# Properties predicted by machine learning for materials that may not exist

monoclinic Ga(SeH)Se [Pc] by ML-r2SCAN+rVV10 → distance to the next valence band 0.174 eV
trigonal BeBr₂ [P3̄] by ML-r2SCANh → volume 28.1 Å³ per atom
CdYCuTe3 [P21/m] by ML-r2SCAN+rVV10 → elastic constant (C13) 26 GPa
monoclinic K₅Ca₂PuPaSe₉ [C2/m] by ML-r2SCAN+rVV10 shifted to the HSE06 gap → efficiency of an ideal solar cell 0.5 μm thick by direct absorption 25.0 %
BeGeAs2 [Pca21] by ML-r2SCAN → Young's modulus 138 GPa
tetragonal Au₂BaZn₂ [P4/mbm] by ML-r2SCAN → absorption of a small sphere in water (400 to 700 nm) 21.6 μm²/μm³
NaLiSrCdP2 [Pmc21] by ML-r2SCAN → magnetic moment 0.000 μB per atom
C2H6N3O4PS [Cc] by ML-r2SCAN+rVV10 shifted to the HSE06 gap → estimated onset above band gap 0.047 eV
tetragonal Sc₃Ru₂Pd [P4/mmm] by ML-r2SCAN → universal anisotropy index 0.31
53.9GeO₂-42.5SiO₂-3.6La₂O₃ glass (mol%) by ML-r2SCAN+rVV10 (remark: a learned potential made the glass) → mean bond length 1.778 Å
triclinic C₂₀H₁₄F₄I₂Cl₄O₂ [P1̄] by ML-r2SCAN+rVV10 shifted to the HSE06 gap → refractive index at long wavelengths 1.76
tetragonal Be₂W₈Fe₅ [P4₂/mnm] by ML-r2SCAN → magnetisation 0.000 T